Crystal & Space group & Case & Theory & Remark & Result \\
\hline
Ba₂CaB₂O₆ & C2/m & F-for-O substitution & ML-r²SCAN with HSE06 band edges & further charges may be stable & (0/-) charge transition level above the VBM 4.73 eV \\
(111) Dy₂CaO₄ surface & Fd3̄m & from the bulk band edges & ML-HSE & 4f levels left out & ionization potential (IP) 3.87 eV \\